Estimates, from a fitted model

Columns: ML-estimated band-gap energy [eV]; ML-estimated melting point [K]
Ca₃B₂P₄ = 1.81, 1438
HgNa₂GeS₄ = 2.62, 997
FeSe₀.₂₈S₀.₇₂ = 0.82, 1331
Y₂Na₂O₇ = 4.46, 1242
Ca₀.₀₂Ba₁.₉₈MoO₄ = 0.61, 1752
CsEuSi2S6 = 1.92, 1189
Bi₀.₂₇Sb₁.₇₃Se₃ = 1.00, 879
Er₁.₆Sm₀.₄W₃O₁₂ = 3.90, 1513
Sm₂.₈₅Ce₀.₁₅Ni₂O₇ = 2.07, 1863
La₀.₉₈Nd₀.₀₂MnAsO = 1.03, 1739
La5Zr3N9 = 1.82, 2124
Cs₃Sb₀.₃Bi₁.₇Cl₉ = 2.99, 932
Be3As1.5P0.5 = 1.25, 1739
TiCF₅ = 3.58, 555
CuSr₂SO₆ = 2.79, 1481
Ni₂InSbC₂O₁₀ = 3.33, 1446
Al₂MgSe₂O₂ = 4.14, 1585
GaAs₀.₉Sb₀.₁ = 1.13, 1328
Ba₃Ti₁.₈₅Sn₀.₁₅TaO₉ = 3.11, 2074
Ba₀.₁₅Cd₀.₈₅O = 2.47, 1632
Y₀.₀₈Mn₂In₁.₉₂O₇ (No. 227) = 2.09, 1762
BiCaSeO = 1.03, 1302
InK₀.₈Li₀.₂O₂ = 3.82, 1708
Bi₁.₂₂Sb₀.₇₈Te₃ = 0.15, 860